# Learned estimates of DFT results for known or invented materials (not simulated directly)

Compound & Symmetry & Case & Functional & Remark & Transition level above valence band (0/-1) [eV] \\
\hline
Y$_{6}$Sb$_{2}$Te$_{3}$O$_{3}$ & C2/m & Si at the Sb position & ML-DD-RSH-CAM & further charges may be stable & 0.08 \\
ordered CdSe$_{0.5}$S$_{0.5}$ & P$\bar{4}$m2 & P at the S position & ML-HSE & further charges may be stable & 0.70 \\
La3CoInS7 & P63 & In vacancy & ML-HSE & further charges may be stable & 0.76 \\
Co$_{2}$SrF$_{6}$ & Cm & F vacancy & ML-r²SCAN with HSE06 band edges & further charges may be stable & 4.06 \\
GaYO$_{3}$ & Pnma & Ga-on-Y antisite defect & ML-r²SCAN with HSE06 band edges & further charges may be stable & 4.83 \\
CdP$_{2}$ & I4$_{1}$22 & Ge at the P position & ML-HSE & further charges may be stable & 0.33 \\
Co$_{8}$Fe$_{4}$Si$_{3}$O$_{24}$ & P4$_{2}$/nmc & Co-on-O antisite defect & ML-DD-RSH-CAM & further charges may be stable & 3.50 \\
HgMgSi$_{2}$Sb$_{4}$ & I$\bar{4}$ & Sb vacancy & ML-DD-RSH-CAM & further charges may be stable & 0.21 \\
SiS$_{2}$ & I$\bar{4}$2d & Al at the Si position & ML-r²SCAN with HSE06 band edges & further charges may be stable & 0.92 \\
SnAl$_{2}$BeP$_{4}$ & I$\bar{4}$ & Al-on-P antisite defect & ML-HSE & further charges may be stable & 1.30 \\
Al$_{2}$SrSi$_{3}$O$_{10}$ & P$\bar{1}$ & Li at the Sr position & ML-r²SCAN with HSE06 band edges & further charges may be stable & 1.88 \\
ZnGa$_{16}$SiBiAs$_{17}$ & I$\bar{4}$2d & As vacancy & ML-r²SCAN with HSE06 band edges & further charges may be stable & 0.60 \\
LiGe$_{2}$N$_{3}$ & Cmc2$_{1}$ & Ge-on-Li antisite defect & ML-HSE & further charges may be stable & 3.64 \\
BaGeTeO$_{6}$ & P$\bar{6}$c2 & F at the O position & ML-HSE & further charges may be stable & 3.79 \\
Ca$_{2}$SiO$_{4}$ & I4/mmm & Li at the Ca position & ML-DD-RSH-CAM & further charges may be stable & 1.67 \\
Sr2Mg(BO3)2 & R-3m & Bi on O's site & ML-HSE & further charges may be stable & 3.50 \\
Zn$_{11}$Na$_{2}$S$_{12}$ & P$\bar{4}$m2 & S-on-Na antisite defect & ML-r²SCAN with HSE06 band edges & further charges may be stable & 1.40 \\
Sr6CaZr(BO3)6 & R-3 & N on O's site & ML-HSE & further charges may be stable & 2.22 \\
C$_{12}$H$_{10}$MgO$_{5}$S & C2/c & Cl at the O position & ML-DD-RSH-CAM & further charges may be stable & 4.79 \\
ordered Ge$_{0.125}$Si$_{0.875}$ & P$\bar{4}$3m & Cr at the Ge position & ML-r²SCAN with HSE06 band edges & further charges may be stable & 0.81 \\
Zn$_{2}$MgTe$_{3}$ & Cc & Li at the Zn position & ML-HSE & further charges may be stable & 0.07 \\
Bi$_{4}$Ca$_{7}$Li$_{7}$Sb$_{3}$ & P$\bar{1}$ & Si at the Sb position & ML-HSE & further charges may be stable & 0.03 \\
Ti$_{2}$ZrPb$_{3}$O$_{9}$ & Pmm2 & Dy at the Zr position & ML-r²SCAN with HSE06 band edges & further charges may be stable; 4f levels left out & 0.14 \\
GaIn$_{3}$GeS$_{8}$ & R3 & F at the S position & ML-DD-RSH-CAM & further charges may be stable & 2.55 \\
Ta$_{3}$AlN$_{6}$ & I4$_{1}$/amd & Mn at the N position & ML-HSE & further charges may be stable & 1.60 \\
GaSe & R3m & As on Se's site & ML-r²SCAN+rVV10 with HSE06 band edges & further charges may be stable & 0.06 \\
TiBaGe$_{3}$S$_{9}$ & I$\bar{4}$2m & S vacancy & ML-r²SCAN with HSE06 band edges & further charges may be stable & 2.26 \\
Ba$_{2}$B$_{4}$Se$_{13}$ & P2$_{1}$/c & N at the Se position & ML-r²SCAN with HSE06 band edges & further charges may be stable & 0.83 \\
Y2Si2O7 & P21/c & As on Si's site & ML-r²SCAN with HSE06 band edges & further charges may be stable & 3.85 \\
SnZrCaBaO$_{6}$ & F$\bar{4}$3m & Ca-on-Zr antisite defect & ML-DD-RSH-CAM & further charges may be stable & 1.75 \\
Sb$_{2}$Se$_{3}$ & C2/m & Br at the Se position & ML-HSE & further charges may be stable & 0.92 \\
wurtz-stannite CdAg$_{2}$GeS$_{4}$ & - & Al at the Ge position & ML-DD-RSH-CAM & further charges may be stable & 0.33 \\